Machine-learning estimates for real and hypothetical materials (not simulated directly):

crystal	space group	theory	reflectance below the gap
monoclinic As5Ca5Cu3H5Ni2O25	No. 9	ML-DFT-r2SCAN	0.096
triclinic Mg4O12PtZr3	No. 2	ML-DFT-HSE06	0.117
H2SeO4	Pnma	ML-DFT-r2SCAN	0.0551
HfGe15Te8Se8	P1	ML-r2SCAN+U and HSE06	0.381
monoclinic Bi8HoSc7Se24	No. 12	ML-r2SCAN and r2SCAN+rVV10	0.286
monoclinic B2Li3LuO6	No. 5	ML-DFT-HSE06	0.0626
tetragonal BaO18V4W3	No. 115	ML-r2SCAN+U and HSE06	0.134
triclinic Ba2H2I3LiO11	No. 1	ML-DFT-r2SCAN	0.081